These calculated values have been blurred a little, so none is exact.

Turning to the 2D heterostructure phosphorene/SnSe2 (remark: unreliable, as it has next to no gap), the approximate r²SCAN+rVV10 with HSE06 band edges ΔE_c (phosphorene relative to SnSe2) amounts to about 1.3 eV.
Evaluating the ΔE_c (MoSeS relative to HfSeS) for the 2D heterostructure MoSeS/HfSeS with approximate r²SCAN+rVV10 with HSE06 band edges gives about 0.6 eV.
Density functional theory with approximate r²SCAN puts the migration energy along [0 1 0] for diffusion of interstitial germanium in orthorhombic YF3 (net charge +4) at 2.04 eV.
Estimated migration barrier for 3D percolation for diffusion of interstitial phosphorus in ZnSe (singly negative) (approximate HSE06): 1.01 eV.
